Compound, Space group, Theory, Hole polaron mass [m_e]
La3AsSe6, Cmc21, ML-r2SCAN+rVV10 and r2SCAN, 1.77
CaAlSbO, P63mc, ML-DFT-r2SCAN, 0.64
MgWCuSe2S, Cmcm, ML-r2SCAN+rVV10 and r2SCAN, 0.98
Ba2GeTiO6, P4mm, ML-DFT-r2SCAN, 4.0
BiAsSe, P213, ML-DFT-r2SCAN, 0.40
Ca2LuN2F, Pnma, ML-DFT-r2SCAN, 2.51
Li3BiS3, R-3, ML-r2SCAN+rVV10 and r2SCAN, 2.72
RbAsSe2, C2/c, ML-r2SCAN+rVV10 and r2SCAN, 3.41
MnBe2Zn4SeS6, Cm, ML-r2SCAN+rVV10 and r2SCAN, 1.23
SrScCuSe2S, Cmcm, ML-r2SCAN+rVV10 and r2SCAN, 0.70
SrMo2O5(SeO3)2, P-1, ML-r2SCAN+rVV10 and r2SCAN, 8.1
LaRhS3, Pnma, ML-DFT-r2SCAN, 0.97
ordered Sr0.75Ca0.25Cu2As2, R3m, ML-r2SCAN+rVV10 and r2SCAN, 0.80
RaLu2Mg3TaAsO12, P63/mmc, ML-DFT-r2SCAN, 6.1
Nd3AsGeS7, P63, ML-DFT-r2SCAN, 1.58
AgHg2GaSe2S2, Cm, ML-r2SCAN+rVV10 and r2SCAN, 0.69